Rough figures, taken from calculations and perturbed at random.

We report the approximate hybrid DFT (HSE06) binding energy (positive if they attract) (between neutral defects) for Be on Ga's site next to interstitial F in wurtzite GaN (P63mc) (remark: Be_Ga–F_i can rearrange into a lower defect; F_i can rearrange into a lower defect) as about 2.19 eV.
Within approximate DFT (r2SCAN), the top of the highest hop in which the guest moves for diffusion of Ga-site Si via Ga vacancies in GaAs (F-43m, zinc-blende, -2 charge state) comes to about 2.72 eV.
This section concerns Ge substituting for Y in cubic Y2O3, whose transition level above valence band (+1/-1) in approximate PBE0 is about 3.65 eV.
Entry for Cr (110) on top of Ca-terminated CaZrO3 (010) (remark: this method failed a lab check: a work of adhesion's change between two substrates): approximate r2SCAN+rVV10 work of separation = about 1.28 J/m².
Q: What is the approximate PBE0 transition level above valence band (0/-1) for Lu on Hf's site next to Mg on Hf's site in monoclinic HfO2 (P21/c) (remark: the host may rearrange around Lu_Hf–Mg_Hf(0); the host may rearrange around Lu_Hf–Mg_Hf(-1))? A: 1.1 eV.
With the approximate hybrid DFT (HSE06) functional, the binding energy (positive if they attract) (between neutral defects) for interstitial C neighboring a substitutional Sn impurity in diamond (C) (remark: Sn_C–C_i(0) may not be converged) works out to 1.91 eV.
Note on a substitutional O impurity neighboring a substitutional Be impurity in cubic diamond (C): binding energy (positive if they attract) (between neutral defects) with approximate hybrid DFT (HSE06) is about 6.0 eV.
The entry for the Sn-on-Si defect in atomic layer 3 (site 1, next to 4 Si atoms) of the Si/amorphous Mo0.33Si0.67 junction, sample 2 records the approximate r2SCAN (VASP, unrelaxed, k points: 4, spin orbit: False) segregation energy from the bulk as 0.36 eV.
In the case of a Σ27(552) grain boundary in Mo with S at interstitial site 1, the segregation energy per defect from approximate r2SCAN (Ansatz, on a learned potential's structure, coarse mesh) is about -2.53 eV.
In the case of C substituting for O neighboring Ba substituting for Hf in monoclinic HfO2 (P2_1/c), the lowest energy found relative to the nearest pair (charge -4, 4.92 Å apart) from approximate DFT (r2SCAN) is about -1.23 eV.
For the 2D heterostructure SnSe2/ZrNI (remark: this method failed a lab check: barrier for holes), approximate r2SCAN+rVV10 with HSE06 band edges gives the hole barrier from the lower sheet into the upper as about 1.53 eV.
